Properties predicted by machine learning (not simulated directly)

| Crystal | Theory | Remark | Schottky barrier to the conduction band [eV] |
|---|---|---|---|
| ScB2 contact on InGaAs2(001) | ML-r2SCAN with HSE06 band edges | this method failed a lab check | -0.2 |
| Pt3In contact on Ge(001) | ML-r2SCAN with HSE06 band edges | this method failed a lab check | 0.7 |
| Nb4N5 contact on Ge(110) | ML-r2SCAN with HSE06 band edges | this method failed a lab check | 0.7 |
| ErBi contact on GaN(0001) | ML-r2SCAN with HSE06 band edges | this method failed a lab check; 4f levels left out | 0.7 |
| ZrZn2 contact on GaN(000-1) | ML-r2SCAN with HSE06 band edges | this method failed a lab check | 0.9 |
| V3Pd contact on ZnO(0001) | ML-r2SCAN with HSE06 band edges | this method failed a lab check | -0.8 |
| NiB contact on AlGaSb2(110) | ML-r2SCAN with HSE06 band edges | this method failed a lab check | 0.4 |
| BeAu contact on AlGaN2(0001) | ML-r2SCAN with HSE06 band edges | this method failed a lab check | 1.3 |
| Zr2Rh on Si(111), with segregated Mg | ML-r2SCAN with HSE06 band edges | this method failed a lab check | 0.4 |
| ScCu2Ga contact on BP(110) | ML-r2SCAN with HSE06 band edges | this method failed a lab check | 1.3 |
| CaSi contact on F-terminated diamond(111) | ML-r2SCAN with HSE06 band edges | this method failed a lab check | 0.4 |
| CuS2 on Si(110) | ML-r2SCAN with HSE06 band edges | this method failed a lab check | 0.3 |
| Co contact on GaN(10-10) | ML-r2SCAN with HSE06 band edges | this method failed a lab check | 1.2 |
| TaNi2Ga contact on Ge(111) | ML-r2SCAN with HSE06 band edges | this method failed a lab check | 0.5 |
| Nb3Pt contact on F-terminated diamond(001) | ML-r2SCAN with HSE06 band edges | this method failed a lab check | 0.6 |
| NbIr on Cd2SeTe(110) | ML-r2SCAN with HSE06 band edges | this method failed a lab check | -0.3 |
| ZrB2 contact on N-terminated diamond(111) | ML-r2SCAN with HSE06 band edges | this method failed a lab check | 2.2 |
| VIr3 contact on H-terminated diamond(001) | ML-r2SCAN with HSE06 band edges | this method failed a lab check | 4.8 |
| MgIr2 on diamond(111) | ML-r2SCAN with HSE06 band edges | this method failed a lab check | 4.2 |
| HfMo2 on H-terminated diamond(001) | ML-r2SCAN with HSE06 band edges | this method failed a lab check | 4.3 |
| YNi contact on AlN(10-10) | ML-r2SCAN with HSE06 band edges | this method failed a lab check | 2.6 |
| ZrGa2 contact on BP(001) | ML-r2SCAN with HSE06 band edges | this method failed a lab check | 0.9 |
| Mo contact on O-terminated diamond(001) | ML-r2SCAN with HSE06 band edges | this method failed a lab check | 3.4 |
| ZrNi2Ga contact on AlN(10-10) | ML-r2SCAN with HSE06 band edges | this method failed a lab check | 2.6 |